Ca$_{4}$NF$_{5}$ (C2/m, #12) | ML-r²SCAN with spin–orbit coupling | spin-splitting parameter α of the conduction band: 0.0000 eV Å
Cs2BaCuF6 (Fm-3m) | ML-r²SCAN+U and HSE06 | electronic dipole polarizability: 13.7 Å³ per formula unit